Compound, Space group, Case, Functional, Remark, Acceptor ionization energy (0/-) [eV]
monoclinic zinc tungsten oxide Zn2WO4, C2/c, N at the O position, ML-r²SCAN with HSE06 band edges, further charges may be stable, 0.06
monoclinic strontium bismuth oxide SrBi2O4, C2/m, O self-interstitial, ML-DFT-HSE06, further charges may be stable, 1.84
rhombohedral magnesium scandium aluminum sulfide Mg2Sc3AlS8, R-3m, Sc vacancy, ML-DFT-HSE06, further charges may be stable, 1.19
cubic molybdenum silicide MoSi63, P-43m, B at the Si position, ML-DD-RSH-CAM, further charges may be stable, 0.08
CaGe5TeSe5, P21/c, Se vacancy, ML-DD-RSH-CAM, further charges may be stable, 0.64
orthorhombic Mo2P2S11, Pnma, N at the S position, ML-r²SCAN with HSE06 band edges, further charges may be stable, 0.99
monoclinic potassium yttrium actinium telluride K2YAcTe4, P2/m, Mg at the Y position, ML-DD-RSH-CAM, further charges may be stable, 0.45
Be2SnGeAs4, I-4, Ni on Sn's site, ML-r²SCAN with HSE06 band edges, further charges may be stable, 0.29
orthorhombic zinc titanium oxide Zn3TiO5, Pmn2_1, Zn on the Ti site, ML-r²SCAN with HSE06 band edges, further charges may be stable, 0.88
monoclinic AsLa3P2, Cc, Pd at the P position, ML-r²SCAN+rVV10 with HSE06 band edges, further charges may be stable, 0.42
trigonal strontium zinc nitride Sr2ZnN2, P31m, Li at the Zn position, ML-DD-RSH-CAM, further charges may be stable, 0.87
cubic zirconium(IV) nitride, I-43d, Pd at the Zr position, ML-DFT-HSE06, further charges may be stable, 0.31
monoclinic N2SiSr, P2_1/c, Te at the Si position, ML-DFT-HSE06, further charges may be stable, 2.75
AgGa3P2Se2, P-4m2, Ag on Ga's site, ML-DFT-HSE06, further charges may be stable, 0.18
nowackiite (As4Cu6S12Zn3), -, C at the As position, ML-DFT-HSE06, further charges may be stable, 0.11
tetragonal AlAs4CdGaSi, P-42_1m, Al vacancy, ML-DD-RSH-CAM, further charges may be stable, 0.64
WMoS4, Cmm2, Fe on W's site, ML-r²SCAN+rVV10 with HSE06 band edges, further charges may be stable, 0.64
monoclinic scandium disilicate, C2/m, Ni at the Sc position, ML-r²SCAN with HSE06 band edges, further charges may be stable, 1.69
rhombohedral scandium oxide, R-3c, Mg at the Sc position, ML-PBE0, further charges may be stable, 1.00
monoclinic zinc oxysulfate, P2_1/m, Br at the O position, ML-r²SCAN with HSE06 band edges, further charges may be stable, 3.50
monoclinic strontium dysprosium niobium oxide Sr2DyNbO6, P2_1/c, W at the Nb position, ML-DFT-HSE06, further charges may be stable; 4f levels left out, 4.47
trigonal Al2BCuS7Si, P3_1, S on the Cu site, ML-r²SCAN with HSE06 band edges, further charges may be stable, 1.28
monoclinic germanium diselenide, P2_1/c, Ga at the Ge position, ML-DFT-HSE06, further charges may be stable, 0.53
orthorhombic AgNiS3Sb, P2_12_12_1, Ge at the Sb position, ML-r²SCAN with HSE06 band edges, further charges may be stable, 0.69